README: all listed values are machine-learned estimates of what the stated method would give and should not be cited as calculations or measurements. Some random noise has been added.

Based on ML-HSE06, the neutral-pair binding energy for Au at a site normally held by Ge adjacent to substitutional S on the Si site in SiGe (F-43m) is estimated at about 2.1 eV.
Within the ML-HSE06 approximation, the pair dissociation energy (energy needed to split the neutral pair into isolated neutral defects) for Al at an interstitial site and N on the Si sublattice on neighbouring sites in SiGe takes the value 3.1 eV.
Note that the ML-HSE06 defect-pair binding energy (all species neutral, positive for attraction) for the H-on-Ge substitution adjacent to O occupying one Si site in SiGe, ordered as zinc blende (the real alloy is random) is 2.4 eV.
For germanium containing an extra Ta atom between lattice sites attached to a vacancy with three Zn on neighbouring lattice sites, ML-HSE06 gives the trapping energy (energy released when the neutral cluster binds one more neutral interstitial) as 2.4 eV.
